Estimates, from a fitted model

# ML-estimated band gap [eV]; ML-estimated thermal conductivity [W/m·K]; ML-estimated coefficient of linear thermal expansion [10⁻⁶/K]; ML-estimated compression modulus [GPa]
CF2 | 8.4 3.53 37 5.4
Ag2Ba3S8Si2 | 3.2 0.64 14 44.8
I2O11WY2 | 3.6 1.36 15 79
Yb0.5Tb0.5VO4 | 3.5 4.81 4.3 135
HoFe0.35Cr0.65Se3 | 0.47 1.12 12 70
Cs2Co0.72Cu0.28I4 | 2.3 0.472 32 11.1
BiSiAsO6 | 4.1 3.42 6.4 141
Cu1.1Tl0.75Zn0.66Cd0.44SnS4.1 | 1.6 0.96 10 54
Co4O4Si | 2.0 3.65 12 164
Cs0.99Rb0.01EuCl3 | 3.0 0.99 27 21.5
Mg2ScAlSe5 | 2.4 1.74 12 52
KCdBr3 (P32) | 4.1 0.54 30 19.4
Ba2ErO6Ta | 4.5 3.26 7.1 157
Pb1.81Pt1.19O4 | 1.3 3.07 12 83
trigonal Cs3Bi0.1Sb1.9Cl9 (P321) | 2.9 0.352 35 12.9
B5LiO9Sr | 6.2 2.48 15 55